Predictions of a model fitted to DFT for known or invented materials.

GaN4NaTi2 (space group Cmcm), (0 0 1) facet
functional: ML-r2SCAN+rVV10
ionization energy: 4.0 eV

GaAs0.5N0.5/InAs on Al0.875Ga0.125Sb(001)
functional: ML-HSE06+SOC
remark: this method failed a lab check
Ec(second layer) - Ec(first layer): -0.2 eV

Ga3NiPt2 (space group P-3m1), neutral Ni monovacancy (V_Ni), Ni-rich growth conditions
functional: ML-DFT-r2SCAN
formation enthalpy: -0.1 eV

CaCo3CuO12Sr3 (space group Pm)
functional: ML-r2SCAN+U
ΔHf: -1.8 eV per atom

amorphous Si–Ta–O–N (25 at.% Si, 9.2 at.% Ta, 51.3 at.% O and 14.5 at.% N)
functional: ML-DFT-r2SCAN
remark: a learned potential made the glass
formation energy per atom: -2.4 eV per atom

F11NbOSn3 (space group P1)
functional: ML-DFT-HSE06
remark: without LO-TO splitting
highest optical phonon frequency at Γ: 832 cm⁻¹

Ba2LaInS5 (space group Cmc21), at 300 K
functional: ML-r2SCAN+rVV10
isotopically pure κph: 1.9 W/(m·K)

Fe2Ni3O12Y3 (space group Ia-3d)
functional: ML-r2SCAN+U
remark: without LO-TO splitting
highest optical phonon frequency at Γ: 664 cm⁻¹

Hf2Si on AlGaN2(0001)
functional: ML-r2SCAN with HSE06 band edges
remark: this method failed a lab check
n-type Schottky barrier: 0.8 eV

B2BeC4 (space group Cm)
functional: ML-DFT-r2SCAN
K0: 177 GPa

S19Tm10 (space group P42/n)
functional: ML-HSEsol
remark: 4f levels left out
predicted energy gap: 1.1 eV

Co7Cu3Fe3N4 (space group P2/m)
functional: ML-DFT-r2SCAN
ΔHf: 0.0 eV per atom

S3V8Zr (space group Cm), (0 1 0) facet
functional: ML-DFT-r2SCAN
surface energy: 1.8 J/m2

tellurium in copper at 900 K
functional: ML-DFT-r2SCAN
grain boundary segregation free energy: -0.9 eV

t-HfO2 (100) grown on cubic SnF3 (100)
functional: ML-r2SCAN+rVV10
remark: this method failed a lab check
work of interfacial separation: 1.2 J/m2

Al2Li2O8SiZr (space group Aea2)
functional: ML-DFT-r2SCAN
electronic part of the relative permittivity at the r²SCAN level: 3.0

Nb4Se4Ta (space group I4/m), (1 3 0) facet
functional: ML-DFT-PBEsol
surface energy: 0.9 J/m2

In4Li4Rh4SbV3 (space group I4/m)
functional: ML-DFT-r2SCAN
high-frequency dielectric constant: 26

As2K3Y (space group P-1), Y antisite on the As site (Y_As)
functional: ML-DD-RSH-CAM
remark: further charges may be stable
(+/0) donor level above the valence band: 1.2 eV

InPtRh6 (space group P3m1)
functional: ML-DFT-r2SCAN
Drude plasma energy ħΩ_p: 4.8 eV

amorphous Co60Si16B17Zr7
functional: ML-DFT-r2SCAN
remark: a learned potential made the glass; the modulus is about 15% above a fully relaxed glass's
Young's modulus (Y): 185 GPa

BiCd2O6P (space group Pnma), V_Cd migration, ion charge: 2, path: the easiest
functional: ML-HSE06 on a learned potential's paths
migration energy barrier: 1.2 eV

amorphous WSiSe (atomic ratio W:Si:Se = 21:23:56)
functional: ML-DFT-r2SCAN
remark: a learned potential made the glass
ε(0): 9

STeZn2 (space group Pmn21), T = 300 K
functional: ML-r2SCAN+rVV10
isotopically pure κph: 12 W/(m·K)

PbTi0.75Sn0.25O3/Sr0.5Ba0.5HfO3 interface, strained to SrZr0.25Sn0.75O3 (001)
functional: an ML model of a dielectric-dependent hybrid+SOC
remark: this method failed a lab check
Ec(second layer) - Ec(first layer): 2.3 eV

Cs2S3Se (space group P21/c)
functional: ML-r2SCAN+rVV10
ΔHf: -0.9 eV per atom

MgO7SrTe2 (space group Ama2), Te monovacancy (V_Te)
functional: ML-DD-RSH-CAM
remark: further charges may be stable
(+/0) donor level above the valence band: 2.7 eV

amorphous ZrAlBN (atomic ratio Zr:Al:B:N = 39:8:3:50)
functional: ML-DFT-r2SCAN
remark: a learned potential made the glass
density: 5.4 g/cm3

monolayer Bi2Te3 on Co(0001)
functional: ML-r2SCAN+rVV10 with HSE06 band edges
remark: this method failed a lab check
n-type Schottky barrier: -0.8 eV

interface between La3Sn and a-ZrO2, interfacial oxygen 2 nm⁻²
functional: ML-DFT-r2SCAN
remark: a learned potential made the glass
work of adhesion Wad for rigid separation: 4.0 J/m2

silver bismuth selenide (AgBiSe2) (space group I-42d), Bi interstitial (Bi_i), under the most favorable growth conditions for the defect
functional: ML-r2SCAN+rVV10 with HSE06 band edges
remark: further charges may be stable
formation energy with the Fermi level at midgap: 1.4 eV

CoO6Pa2 (space group Cm)
functional: ML-DFT-r2SCAN
electron effective mass: 12 m_0